About these data: all values are estimated by a machine-learned model of the named method and are neither calculated nor measured. Some random noise has been added.

Density functional theory with surrogate DFT-r2SCAN puts the relaxed work of separation (impurity left on the energetically preferred surface) for the Sn (100)/ZrN (110) junction incorporating sulfur at a dose of 1.4e15 cm^-2 (remark: not checked against measurements) at about 0.4 J m⁻².
As for an interface holding 11.2 chromium atoms per square nanometre between Pt3Sn (111) and CaF2 (111) (remark: not checked against measurements), the impurity-modified work of separation with surrogate DFT-r2SCAN comes out at about 0.7 J m⁻².
For the Ta (110)/N-terminated Ta2N (11-21) interface after the addition of nitrogen at 0.62 monolayer coverage (remark: not checked against measurements), the surrogate DFT-r2SCAN work of adhesion (energy per area to part the interface into relaxed surfaces, leaving the impurity where the energy is lower) is 2.8 J m⁻².
The surrogate r²SCAN+rVV10 value of the interfacial work of separation for the Ru (0001)/O-terminated PdCoO2 (0001) junction incorporating carbon at 0.43 monolayer coverage (remark: this method has passed no lab check, and failed one on pairs that react) is 3.52 J m⁻².
